Rough figures, taken from calculations and perturbed at random

| Crystal | Symmetry | Case | Theory | Remark | Result |
|---|---|---|---|---|---|
| ZrO2 | P42/nmc | aluminum migration by the vacancy mechanism, tetragonal, on Zr's site, paired with a vacancy of Zr, charge -5 | approximate r2SCAN | The guest and the vacancy have formal charges of one sign, so they may repel, and be kept together only by the definition; With this defect the whole of the smaller supercell can distort from the tetragonal structure, and fall in r2SCAN by 0.8 eV; The lowest form's or the saddle's largest moves, in the smaller cell and then in HSE06, add up to over 0.8 Å, so HSE06's value is less sure | migration energy (along [0 0 1]) 2.53 eV |
| alpha-quartz SiO2 | - | nearest-neighbor pair of a H_i interstitial and a N atom occupying an O site | approximate HSE06 | - | E_B (neutral) 5.67 eV |
| monoclinic HfO2 | - | W on Hf's site next to a vacancy of O | approximate HSE06 | - | (+4/+3) level measured from the valence band maximum 2.17 eV |
| alpha-Al2O3 | R-3c | one Y atom in place of a host Al atom and a single Al vacancy side by side | approximate HSE06 | Y_Al–v_Al can rearrange into a lower defect | thermodynamic 0/-1 level above the valence band 0.72 eV |